These calculated values have been blurred a little, so none is exact

Task: estimate the approximate DFT-HSE06 result for a Si–Ti defect pair (Si_{Al}–Ti_{Al}) in sapphire (aluminum(III) oxide).
Answer: E_bind ((Si_{Al}-Ti_{Al})[2+] formed from Si_{Al}[+] + Ti_{Al}[+], positive = bound) 0.37 eV

Task: estimate the approximate DFT-HSE06 result for a vacancy of Te next to a vacancy of Te in ZnTe (F-43m) (remark: v_Te–v_Te can rearrange into a lower defect; v_Te can rearrange into a lower defect).
Answer: E_bind (EF = Ev + Eg/2, positive = bound) 0.53 eV

Q: What does approximate DFT-HSE06 give for a Mg–W defect pair (Mg_{Zn}–W_{In}) in indium gallium zinc oxide (#10) (chemically ordered alloy)?
A: The trap level Et − Ev (2+/+) is 3.05 eV.

Q: What does approximate DFT-HSE06 give for an As–O defect pair (As_{C}–O_{C}) in cubic diamond (carbon)?
A: The E_bind ((As_{C}-O_{C})[2+] formed from As_{C}[+] + O_{C}[+], positive = bound) is -0.18 eV.

Task: estimate the approximate DFT-HSE06 result for an Al–N defect pair (Al_{Hf}–N_{O}) in hafnium zirconate (#7) (chemically ordered alloy) (remark: the host may rearrange around Al_Hf–N_O(+6); Al_Hf–N_O(+6) may not be converged; the host may rearrange around Al_Hf(+1); the host may rearrange around N_O(+5); N_O(+5) may not be converged).
Answer: E_bind ((Al_{Hf}-N_{O})[6+] formed from Al_{Hf}[+] + N_{O}[5+], positive = bound) 2.81 eV

Q: What does approximate DFT-HSE06 give for W on Mo's site next to a vacancy of Mo in 2H-MoS2 (P63/mmc)?
A: The trap level Et − Ev (−/2−) is 0.48 eV.

Task: estimate the approximate DFT-HSE06 result for F on O's site next to Hf on Al's site in rhombohedral LaAlO3 (R-3c).
Answer: trap level Et − Ev (2+/+) 4.76 eV

Q: What does approximate DFT-r2SCAN give for vanadium interstitial migration in polar orthorhombic hafnium(IV) oxide (charge state +5)?
A: The E_mig along [0 0 1] is 1.65 eV.